Estimated by a model fitted to DFT

Crystal	System	Functional	Result
m-ZrO2	C on Zr's site next to La on Zr's site	ML-HSE06	pair binding energy at total charge +2 1.48 eV
diamond cubic silicon	complex of vanadium at an interstitial site and a Te substitutional	ML-estimated HSE06	E_bind (Te_Si^0 + vanadium_i^0 ⇌ (Te_Si–vanadium_i)^0, > 0 is attractive) 0.98 eV